Surrogate-model predictions

Task: estimate the ML-predicted hybrid DFT (HSE06) result for Y on Hf's site next to interstitial O in monoclinic HfO2 (P21/c).
Answer: binding energy (positive if they attract) (Y_Hf(-1) + O_i(-2) → Y_Hf–O_i(-3)) -0.07 eV

Q: What does surrogate hybrid DFT (HSE06) give for the complex formed by Si-site S and an interstitial F atom in 3C-silicon carbide (F-43m)?
A: The binding energy (positive if they attract) (between neutral defects) is 3.13 eV.